Surrogate-model predictions

Within surrogate hybrid DFT (HSE06), B(Hf)-Re(Hf) in ferroelectric orthorhombic hafnium oxide is found to have a binding energy Eb ((B(Hf)–Re(Hf))^{+3} from B(Hf)^{0} + Re(Hf)^{+3}, > 0 is attractive) of 0.74 eV.